ML-r²SCAN predicts that sodium hexafluorostannate in P321, trigonal has an ion-clamped dielectric constant of 1.92.
ML-r2SCAN+U gives RbLa(SSe4)2·H2Se in P32, trigonal a modulus of rigidity (G) of 7.1 GPa.
ML-r²SCAN gives the (1 0 0) facet of Ga2Pd5Y in I4/mmm, tetragonal a work function of 4.30 eV.
ML-r2SCAN+rVV10 predicts that CsLi2AcSb2 in P-3m1 has a predicted bandgap energy of 1.01 eV.
ML-r²SCAN gives Sr13Si3Ge2Pd12Au9 in Cm a predicted bandgap energy of 0.00 eV.
ML-r2SCAN+rVV10 gives gold (111)/1L tin diselenide a work per unit area to rigidly separate the interface of 0.79 J/m².
ML-r2SCAN+rVV10 predicts that amorphous Ge23As8Sb7La62 (remark: a learned potential made the glass) has a mass density of 6.25 g/cm³.
ML-HSE06 + SOC gives In0.25Ga0.75Sb/Hg0.875Mg0.125Te on GaSb(001) (remark: this method failed a lab check) an Ev(In0.25Ga0.75Sb) - Ev(Hg0.875Mg0.125Te) of 0.16 eV.
ML-r²SCAN predicts that MgBaB2O5 in P21/c, monoclinic has an ion-clamped dielectric constant of 2.80.
ML-r2SCAN with hybrid band edges gives an amorphous AlO0.33N0.78/1L tungsten diselenide stack (remark: a learned potential made the glass; this method failed a lab check) an Ec(Al1O0.33N0.78) - Ec(WSe2) of 0.95 eV.
ML-r²SCAN gives Ba4MnBiSb6Rh8 in P-4m2, tetragonal a modulus of rigidity (G) of 33.4 GPa.
ML-r²SCAN gives Ca3Y8CoAg4P4 in Pmmm a plasma frequency ωp of 2.05 eV.